# Properties predicted by machine learning for possibly hypothetical materials (not simulated directly)

1. NaPbScO4 [No. 26], V_Pb migration, ion charge: 2, path: the easiest: ML-r²SCAN on a learned potential's paths Em 1.63 eV
2. BaFe2O3(OH)2·9H2O [No. 2]: ML-r²SCAN+U+rVV10 K0 31.1 GPa
3. TiNi2Ga2 [No. 59]: ML-DFT (r2SCAN) plasma frequency 3.61 eV
4. Cu3Os4O12 [No. 204]: ML-r²SCAN+U plasma frequency 2.35 eV
5. KNbI3F3 [I-42m], (102) surface: ML-r²SCAN+rVV10 specific surface energy 0.15 J/m²
6. Ce7Al2Ni2O19 [R-3c], Al vacancy, in the growth that favours it most: ML-r²SCAN with HSE06 band edges (remark: further charges may be stable) formation energy ΔEf with the Fermi level at the center of the bandgap 3.18 eV
7. (10-1)-oriented FeHCl4 surface [No. 11], from the bulk band edges: ML-r²SCAN+rVV10 valence band maximum below the vacuum level 7.95 eV
8. Y3IrO6 [R-3], F on O's site: ML-r²SCAN with HSE06 band edges (remark: further charges may be stable) E(+1/0) - E_VBM 1.70 eV
9. Si(001) covered by HfC, with segregated Ir: ML-r²SCAN with HSE06 band edges (remark: this method failed a lab check) electron barrier height 0.42 eV
10. amorphous Ga0.82B0.18O0.6N0.6: ML-r²SCAN with HSE06's shift (remark: a learned potential made the glass; this method failed a lab check) predicted optical gap E_opt from Tauc extrapolation 3.04 eV
11. largely disordered HfSr deposited on a-ZrO2: ML-DFT (r2SCAN) (remark: a learned potential made the glass; this method failed a lab check) effective gate work function φm,eff 3.51 eV
12. Ca6AuN3I2 [No. 164]: ML-DFT (r2SCAN) effective mass of electrons 0.59 m_e
13. Cs2VOF5 [I4mm]: ML-DFT (r2SCAN) effective mass of a hole (m*h) 18.7 m_e
14. GaAs(110) covered by RuB2: ML-DFT (r2SCAN) interface energy per unit area 1.44 J/m²
15. Sc2Fe3Zn [P4332], (110) surface: ML-DFT (r2SCAN) specific surface energy 1.88 J/m²
16. potassium tetrafluorocuprate(II) [No. 64]: ML-DFT (r2SCAN) (remark: without LO-TO splitting) highest-frequency Γ mode without LO–TO splitting 496 cm⁻¹